* Hf3 P2 S3 (R-3m): ML-r2SCAN+rVV10 E_form -1.50 eV/atom
* hexagonal perovskite Ba5Ta4O15, vacancy-mediated O self-diffusion, ion charge: -2, path: the easiest: ML-r2SCAN on a learned potential's paths migration energy 1.29 eV
* Fe5 Ni1 (Cmmm): ML-r²SCAN plasma frequency ω_p 6.29 eV
* Ge3 Ni1 Sc3 (001) (C2/m): ML-BEEF-vdW, on RPBE's structures ΔE_ads of H* (DFT, BEEF-vdW) -0.34 eV
* Ca1 In1 Mg1 Sb1 Si1 (P3m1): ML-r2SCANh total (electronic + ionic) dielectric constant 21.4
* Mo2 O6 Sn1 Zn1 (R3): ML-r²SCAN average electron effective mass 0.36 m0
* Ag1 Ru3 Sc4 (P4/mmm): ML-r²SCAN modulus of elasticity in shear 57 GPa
* amorphous La2O3–ZrO2–HfO2 (26.6 mol% La2O3, 50.6 mol% ZrO2, 22.8 mol% HfO2): ML-r2SCAN+rVV10 (remark: a learned potential made the glass) energy of formation -3.74 eV/atom
* β-Al1.5In0.5O3/β-Al1.25In0.25Ga0.5O3 on β-Ga2O3(001): an ML model of a dielectric-dependent hybrid + spin-orbit coupling (remark: this method failed a lab check) valence band discontinuity ΔE_v (positive if higher in β-Al1.5In0.5O3) -0.05 eV
* Sr2Mo2O4(OH)F7 (P-1): ML-r²SCAN E_form -2.93 eV/atom
* Zn5Si3As6Te2 (I-43m): ML-HSE06 estimated band gap 1.90 eV
* ScCoGa2 (P4/mmm), neutral Ga vacancy, Ga-rich: ML-r²SCAN formation energy 1.77 eV